Output of a DFT surrogate (not calculations)

| crystal | symmetry | functional | result |
|---|---|---|---|
| Cs2CuAl4Si2 | No. 139 | ML-r²SCAN, quasi-harmonic to first order | r2SCAN-calculated average linear thermal expansivity at T = 300 K 19 ppm/K |
| Th2O2As | No. 15 | ML-r²SCAN, quasi-harmonic to first order | r2SCAN-calculated average linear thermal expansivity at T = 300 K 8 ppm/K |
| Ca4AuSb3 | P63/mmc | ML-r²SCAN, quasi-harmonic to first order | r2SCAN-calculated average linear thermal expansivity at T = 300 K 16 ppm/K |
| ScHfW3C5 | Pmma | ML-r²SCAN, quasi-harmonic to first order | r2SCAN-calculated average linear thermal expansivity at T = 300 K 5 ppm/K |
| Mg2ZrBeAg4Se7 | No. 44 | ML-r²SCAN+rVV10 | average linear thermal expansion coefficient at 300 K 7 ppm/K |
| Lu2SnO5 | No. 63 | ML-r²SCAN, quasi-harmonic to first order | r2SCAN-calculated average linear thermal expansivity at T = 300 K 4 ppm/K |
| phosphorus mononitride (PN) | No. 216 | ML-r²SCAN, quasi-harmonic to first order | r2SCAN-calculated average linear thermal expansivity at T = 300 K 2 ppm/K |
| magnesium carbodiimide (MgCN2) | No. 166 | ML-r²SCAN | average linear thermal expansion coefficient at 300 K 11 ppm/K |
| Y3Mg14Ga2Ge9W3 | P63/mmc | ML-r²SCAN, quasi-harmonic to first order | r2SCAN-calculated average linear thermal expansivity at T = 300 K 13 ppm/K |
| dibarium titanate (Ba2TiO4) | No. 139 | ML-r²SCAN, quasi-harmonic to first order | r2SCAN-calculated average linear thermal expansivity at T = 300 K 12 ppm/K |
| MnSnP2 | No. 122 | ML-r²SCAN, quasi-harmonic to first order | r2SCAN-calculated average linear thermal expansivity at T = 300 K 5 ppm/K |
| Mg15Tl2Cd10Te18S8 | No. 7 | ML-r²SCAN+rVV10, quasi-harmonic to first order | r2SCAN-calculated average linear thermal expansivity at T = 300 K 5 ppm/K |
| Fe3Te2S | No. 31 | ML-r²SCAN+rVV10 | average linear thermal expansion coefficient at 300 K 12 ppm/K |
| SrCu2Pd2 | No. 62 | ML-r²SCAN, quasi-harmonic to first order | r2SCAN-calculated average linear thermal expansivity at T = 300 K 15 ppm/K |
| Sc2Zr2C3 | No. 12 | ML-r²SCAN, quasi-harmonic to first order | r2SCAN-calculated average linear thermal expansivity at T = 300 K 6 ppm/K |
| Hf3N4 | P31c | ML-r²SCAN | average linear thermal expansion coefficient at 300 K 7 ppm/K |